Q: What does ML-DFT (r2SCAN) give for Re on InAlP2(110)?
A: The specific interfacial energy is 1.27 J/m^2.

Q: What does ML-DFT (r2SCAN) give for TiRu in contact with InAlAs₂(001)?
A: The specific interfacial energy is 1.03 J/m^2.

Task: estimate the ML-DFT (r2SCAN) result for Sc3In on Si(110).
Answer: specific interfacial energy -0.71 J/m^2

Q: What does ML-DFT (r2SCAN) give for TaPd₃ in contact with AlGaSb₂(001)?
A: The specific interfacial energy is 0.13 J/m^2.

Task: estimate the ML-DFT (r2SCAN) result for WP2 on F-terminated diamond(001).
Answer: specific interfacial energy -2.36 J/m^2

Task: estimate the ML-DFT (r2SCAN) result for FeGe in contact with Cd₂SeTe(110).
Answer: specific interfacial energy 1.47 J/m^2

Q: What does ML-DFT (r2SCAN) give for YAu in contact with ZnTe(110)?
A: The specific interfacial energy is -0.45 J/m^2.

Task: estimate the ML-DFT (r2SCAN) result for Co₂Si in contact with O-terminated diamond(001).
Answer: specific interfacial energy -0.94 J/m^2